ML-r2SCAN with HSE06 band edges predicts that Rh incorporated on the Nb sublattice (Rh_Nb) in Ba6SnNb4O18 [R-3m] (in the growth that favours it most) (remark: further charges may be stable) has a formation energy with the Fermi level at midgap of -0.28 eV. ML-r2SCAN with HSE06 band edges predicts that Mg incorporated on the Al sublattice (Mg_Al) in RbAlTiO4 [Pna21] (in the growth that favours it most) (remark: further charges may be stable) has a formation energy with the Fermi level at midgap of 0.72 eV. ML-r2SCAN with HSE06 band edges gives Na on Sr's site in Sr2BiV3O11 [P-1] (in the growth that favours it most) (remark: further charges may be stable) a formation energy with the Fermi level at midgap of 0.34 eV. ML-r2SCAN with HSE06 band edges predicts that Sb incorporated on the Ge sublattice (Sb_Ge) in Ge5Si11 [Cm] (in the growth that favours it most) (remark: further charges may be stable) has a formation energy with the Fermi level at midgap of 0.73 eV.